# Values estimated by a neural network for real and hypothetical materials (not calculations)

MgCd2Se3 (Cc) / ML-r2SCAN+rVV10 / F_vib(200 K) -5 meV atom⁻¹
Zr2FeHfBi2 (I-42d), at T = 300 K / ML-DFT-r2SCAN / frequency at which the normalised accumulated lattice thermal conductivity reaches 90% 114 cm-1
Ir6Ag5In (Cmmm) / ML-DFT-r2SCAN / longitudinal sound velocity 4.2 km s⁻¹
Ca2Sn2O5 (P1) / ML-r2SCAN shifted to the HSE06 gap / ν_d 12
Zr2WRe3 (R-3) / ML-DFT-r2SCAN / average sound velocity 2.5 km s⁻¹
Y4C2Sb (Cmcm) / ML-DFT-r2SCAN / worst-axis ρ_0λ 175 ×10⁻¹⁶ Ω m²
La8Ga2Si (C2/m) / ML-DFT-r2SCAN / 44 component of the elastic stiffness tensor in Voigt notation 21 GPa
K3CeU2O9 (P3m1) / ML-r2SCAN+U+rVV10 and HSE06 / integrated molar absorption coefficient of the strongest IR band 6161 km/mol
TaInRuZn (I-4m2) / ML-DFT-r2SCAN / absorptive part ε_2 of the interband dielectric function averaged from 800 to 2500 nm 28
Ag2ZnIn2Se5 (Cm), (010) surface, from the bulk band edges / ML-DFT-r2SCAN / electron affinity (EA) 5.1 eV
Y4InGaGe3Au5 (Cm) / ML-DFT-r2SCAN / ε_2 at 1 eV excluding the intraband (Drude) term 25
Ba2Ni3Ge4Ir5Pt3 (P-4m2) / ML-DFT-r2SCAN / figure of merit ρλ along the optimal transport axis 18 ×10⁻¹⁶ Ω m²